Source of all values: a machine-learned model estimating the named method's output, not calculations or measurements. Some random noise has been added.

The ML-HSE functional places the E_bind for neutral pair from neutral constituents (positive means attraction) for the (Mo_Si–Zr_i) defect complex in diamond cubic Si (No. 227) at 2.3 eV.
For the Ta-Na pair (Ta_i–Na_i) in Si, the ML-HSE complex binding energy for neutral pair from neutral constituents (positive = bound) is 0.53 eV.
If ML-HSE is used for a substitutional Sn atom neighboring interstitial O in Si, the resulting binding energy E_b (positive means attraction) for neutral defects is 0.16 eV.
For lithium at the silicon position neighboring ruthenium at the germanium position in zinc-blende Si0.5Ge0.5 (modeled as an ordered alloy), the ML-HSE binding energy (positive if they attract) (between neutral defects) is about 1.8 eV.
[ML-HSE] The incremental binding energy (separate cluster and interstitial minus the combined complex, all neutral) for the defect in diamond-cubic germanium (Fd-3m, cubic) made by adding C at an interstitial site to a dopant-vacancy complex of composition Te3V is about 1.1 eV.
Our ML-HSE estimate of the total binding energy (energy released on assembling the neutral cluster from isolated neutral defects) for the ZnBi3V complex in Ge is 6.3 eV.
